ML-r²SCAN+rVV10 predicts that Al2SbAs (I-42d) has an estimated gap slope with log volume of 1.53 eV.
ML-r²SCAN+U gives monoclinic Mn2V2O7 (No. 14) an estimated gap slope with log volume of 4.71 eV.
ML-r2SCAN meta-GGA predicts that orthorhombic Cd(OH)F (No. 62) has an estimated gap slope with log volume of -1.07 eV.
ML-r2SCAN meta-GGA gives KTl3Ag10GeS9 (Pc) an estimated gap slope with log volume of 0.58 eV.
ML-r2SCAN meta-GGA predicts that orthorhombic Ga2TeS2 (No. 44) has an estimated gap slope with log volume of -0.62 eV.
ML-r2SCAN meta-GGA gives orthorhombic Ca(NaF2)2 (No. 70) an estimated gap slope with log volume of -4.75 eV.
ML-r2SCAN meta-GGA predicts that Ra3I2F4 (Imma) has an estimated gap slope with log volume of -1.87 eV.
ML-r2SCAN meta-GGA gives hexagonal NaBr (No. 186) an estimated gap slope with log volume of -1.98 eV.
ML-r2SCAN meta-GGA gives orthorhombic Tl4SnS4 (No. 62) an estimated gap slope with log volume of 2.19 eV.
ML-r2SCAN meta-GGA gives monoclinic Ca3N2 (No. 12) an estimated gap slope with log volume of -4.14 eV.
ML-r²SCAN+rVV10 predicts that BaSc2Te4 (Pnma) has an estimated gap slope with log volume of 2.61 eV.
ML-r²SCAN+U predicts that orthorhombic SrMg14MnO16 (No. 47) has an estimated gap slope with log volume of -3.29 eV.
ML-r²SCAN+rVV10 predicts that La3MgGaS7 (P63) has an estimated gap slope with log volume of 1.74 eV.
ML-r²SCAN+rVV10 predicts that trigonal AlZn2PO6 (No. 164) has an estimated gap slope with log volume of -5.73 eV.
ML-r²SCAN+rVV10 predicts that C20H24N2O14Cs2 (P-1) has an estimated gap slope with log volume of 1.12 eV.
ML-r²SCAN+U gives monoclinic Mg2Nb2O7 (No. 12) an estimated gap slope with log volume of -0.06 eV.
ML-r²SCAN+rVV10 predicts that triclinic TlBi2Cl7 (No. 2) has an estimated gap slope with log volume of 1.23 eV.
ML-r2SCAN meta-GGA gives BaYCuS3 (Cmcm) an estimated gap slope with log volume of 0.82 eV.
ML-r2SCAN meta-GGA gives monoclinic AcAl2BO6 (No. 15) an estimated gap slope with log volume of -4.03 eV.
ML-r²SCAN+rVV10 predicts that monoclinic SrNb2F12 (No. 5) has an estimated gap slope with log volume of 0.31 eV.
ML-r²SCAN+U gives monoclinic LiMn(HPO4)2 (No. 4) an estimated gap slope with log volume of -0.34 eV.
ML-r²SCAN+rVV10 predicts that Ba2SiS4 (P21/m) has an estimated gap slope with log volume of 1.18 eV.
ML-r²SCAN+rVV10 predicts that monoclinic MgS2 (No. 15) has an estimated gap slope with log volume of 0.15 eV.
ML-r²SCAN+U predicts that monoclinic Cs2Cr3Cl2F6 (No. 14) has an estimated gap slope with log volume of 0.39 eV.
ML-r²SCAN+rVV10 predicts that triclinic S26H22Ni3N8O10 (No. 2) has an estimated gap slope with log volume of 0.97 eV.
ML-r²SCAN+U gives monoclinic RaCrO3 (No. 8) an estimated gap slope with log volume of 1.63 eV.
ML-r²SCAN+rVV10 predicts that tetragonal AgGa5S8 (No. 81) has an estimated gap slope with log volume of -2.36 eV.
ML-r²SCAN+U+rVV10 predicts that monoclinic NH4Fe(HCO2)I2 (No. 15) has an estimated gap slope with log volume of 0.41 eV.
ML-r2SCAN meta-GGA predicts that NaNbF6 (R-3) has an estimated gap slope with log volume of -0.22 eV.
ML-r²SCAN+U gives Ra2CoCuAl2F14 (C2/c) an estimated gap slope with log volume of 0.49 eV.
ML-r2SCAN meta-GGA predicts that Cd2TiO4 (Fmm2) has an estimated gap slope with log volume of -2.43 eV.
ML-r2SCAN meta-GGA gives monoclinic Ba2ZnSnF8 (No. 10) an estimated gap slope with log volume of 0.59 eV.